# Output of a DFT surrogate for known or invented materials

crystal & symmetry & system & functional & remark & result \\
\hline
Be2 N2 Sr1 & I4/mcm & substitutional O on the N site (ON), under the most favorable growth conditions for the defect & ML-r2SCAN with HSE06 band edges & further charges may be stable & formation energy ΔEf with the Fermi level at the center of the bandgap -0.45 eV \\
non-crystalline (Y₂O₃)₀.₄₆₈(SiO₂)₀.₃₈₇(Sc₂O₃)₀.₁₄₅ & - & - & an ML model of a learned potential & - & ρ_mass 4.37 g cm⁻³ \\
Al1 Mg1 Sr2 & Fm3̄m & - & ML-r2SCAN & - & Drude plasma energy ħΩ_p 4.06 eV \\
C1 La3 Sb1 & P6₃/mmc & C vacancy migration, path: the easiest & ML-r2SCAN on a learned potential's paths & - & migration energy barrier 1.88 eV \\
R3̄c TeO₃ (101̄1)/Fm3̄m RbCl (100) & - & - & ML-r2SCAN+rVV10 with HSE06 band edges & - & valence band offset ΔEv (positive if lower in RbCl) -0.94 eV \\
La2FeIr4As3 & P-4m2 & - & ML-r2SCAN & - & ΔHf -0.80 eV atom⁻¹ \\
Pnma YCuS₂ (100)/R3̄m KErTe₂ (101̄4) & - & - & ML-r2SCAN+rVV10 with HSE06 band edges & 4f levels left out & valence band offset ΔEv (positive if lower in KErTe₂) -1.07 eV \\
SrCaP2 & P-62m & Ge on P's site & ML-HSE06 & further charges may be stable & E(+1/0) - E_VBM 0.10 eV \\